Output of a DFT surrogate for known or invented materials (not simulated directly)

Compound; Space group; Method; Result
Mg2ZrSi3GeN8; P3, no. 143; ML-r2SCAN; electronic permittivity by r2SCAN 4.9
CsSbSe2; P21/c; ML-r2SCAN; electronic permittivity by r2SCAN 6.3
GaIn2N3; Cm, no. 8; ML-r2SCANh; electronic permittivity 6.7
cadmium indium sulfide; I-4, no. 82; ML-r2SCAN; electronic permittivity by r2SCAN 5.4